Surrogate-model predictions

{"formula": "Fm-3m Co(110) on Fm-3m Mg2Sn(110)", "xc": "surrogate r2SCAN+rVV10", "remark": "this method failed a lab check: work of separation", "work of separation [J/m²]": 2.29}
{"formula": "Pm-3m TbHg(111) on top of P6/mmm YB2(10-11)", "xc": "surrogate r2SCAN+rVV10", "work of separation [J/m²]": 2.33}
{"formula": "Im-3m Nb(111) on top of Fm-3m K2SiF6(111)", "xc": "surrogate r2SCAN+rVV10", "remark": "this method failed a lab check: work of separation", "work of separation [J/m²]": 0.37}
{"formula": "Fm-3m ThSe(100) on Pnma Cr3C2(101)", "xc": "surrogate r2SCAN+rVV10", "work of separation [J/m²]": 3.09}
{"formula": "I4/m Zr5Te4(110) on top of P-62m Pd2Ge(10-10)", "xc": "surrogate r2SCAN+rVV10", "work of separation [J/m²]": 1.75}
{"formula": "P42/mnm TaO2(100) on top of I4/mmm Ba2ZrS4(001)", "xc": "surrogate r2SCAN+rVV10", "remark": "this method failed a lab check: work of separation", "work of separation [J/m²]": 0.94}
{"formula": "P-3m1 Co2AlSi2(0001) on top of C2/m Y2Si2O7(110)", "xc": "surrogate r2SCAN+rVV10", "remark": "this method failed a lab check: work of separation", "work of separation [J/m²]": 1.08}
{"formula": "Pa-3 PdSb2(111) on P-31m Ta2N(0001)", "xc": "surrogate r2SCAN+rVV10", "work of separation [J/m²]": 3.41}